{"compound": "OSc", "space_group": "P-62m, hexagonal", "system": "O vacancy hopping, path: the easiest", "method": "ML-r2SCAN on a learned potential's paths", "E_m [eV]": 2.58}
{"compound": "AlScY2", "space_group": "P4mm, tetragonal", "system": "Al vacancy hopping, path: the easiest", "method": "ML-r2SCAN on a learned potential's paths", "E_m [eV]": 1.17}
{"compound": "MgSe", "space_group": "C2/c, monoclinic", "system": "interstitial Mg diffusion, ion charge: 2, path: the easiest", "method": "ML-HSE06 on a learned potential's paths", "E_m [eV]": 0.56}
{"compound": "PtV4N3", "space_group": "P63/mmc", "system": "N migration by the vacancy mechanism, path: the easiest", "method": "ML-r2SCAN on a learned potential's paths", "E_m [eV]": 2.88}
{"compound": "Sr4MgSc2Te7Se2", "space_group": "Pna21", "system": "Sr migration by the vacancy mechanism, charge: 1, path: the easiest", "method": "ML-r2SCAN on a learned potential's paths", "E_m [eV]": 0.98}
{"compound": "Al3As3MgTe", "space_group": "Pmc21, orthorhombic", "system": "interstitial Al diffusion, ion charge: 3, path: the easiest", "method": "ML-r2SCAN on a learned potential's paths", "E_m [eV]": 0.85}
{"compound": "Se4ZnZr2", "space_group": "Fd-3m, cubic", "system": "Se vacancy hopping, path: the easiest", "method": "ML-r2SCAN on a learned potential's paths", "E_m [eV]": 1.27}
{"compound": "Ga4W", "space_group": "Im-3m, cubic", "system": "interstitial Ga diffusion, path: the easiest", "method": "ML-r2SCAN on a learned potential's paths", "E_m [eV]": 0.56}
{"compound": "Br6Li4Sr", "space_group": "Cmcm, orthorhombic", "system": "Br vacancy hopping, ion charge: -1, path: the easiest", "method": "ML-r2SCAN on a learned potential's paths", "E_m [eV]": 0.39}
{"compound": "SbSi5Y8", "space_group": "I-4, tetragonal", "system": "Y vacancy hopping, path: the easiest", "method": "ML-r2SCAN on a learned potential's paths", "E_m [eV]": 1.00}
{"compound": "InIrO4", "space_group": "P2/c, monoclinic", "system": "O vacancy hopping, path: the easiest", "method": "ML-r2SCAN on a learned potential's paths", "E_m [eV]": 1.30}
{"compound": "Hf4FeNi", "space_group": "I422", "system": "Ni migration by the vacancy mechanism, path: the easiest", "method": "ML-r2SCAN on a learned potential's paths", "E_m [eV]": 1.47}
{"compound": "O9P3Ru", "space_group": "P21/c, monoclinic", "system": "O vacancy hopping, ion charge: -2, path: the easiest", "method": "ML-HSE06 on a learned potential's paths", "E_m [eV]": 1.10}
{"compound": "Ni6Sn5", "space_group": "C2/c, monoclinic", "system": "interstitial Ni diffusion, path: the easiest", "method": "ML-r2SCAN on a learned potential's paths", "E_m [eV]": 0.91}
{"compound": "Te3Y2", "space_group": "Fddd, orthorhombic", "system": "Y vacancy hopping, ion charge: 3, path: the easiest", "method": "ML-HSE06 on a learned potential's paths", "E_m [eV]": 1.26}
{"compound": "InSb", "space_group": "F-43m, cubic", "system": "In vacancy hopping, ion charge: 3, path: the easiest", "method": "ML-r2SCAN+rVV10 on a learned potential's paths", "E_m [eV]": 1.34}